Properties predicted by machine learning for known or invented materials.

CeRuBN in P4/nmm by ML-r²SCAN => relative change in magnetic moment per unit volumetric strain, (dM/M)/(dV/V) 5.78
Cr2CuB2SO6 in Fd-3m by ML-r²SCAN+U => relative change in magnetic moment per unit volumetric strain, (dM/M)/(dV/V) 0.24
Pt2CoIn in I4/mmm by ML-r²SCAN => relative change in magnetic moment per unit volumetric strain, (dM/M)/(dV/V) 0.41
Sc4Mn7Fe2Si3 in I4/m by ML-r²SCAN => relative change in magnetic moment per unit volumetric strain, (dM/M)/(dV/V) 1.11
Sr2TaTiCr5O15 in Pm by ML-r²SCAN+U => relative change in magnetic moment per unit volumetric strain, (dM/M)/(dV/V) 0.34
AuNbMn4 in R3m by ML-r²SCAN => relative change in magnetic moment per unit volumetric strain, (dM/M)/(dV/V) 1.23
TlMo12Ir2Se17O24 in P4/mbm by ML-r²SCAN+U => relative change in magnetic moment per unit volumetric strain, (dM/M)/(dV/V) 0.98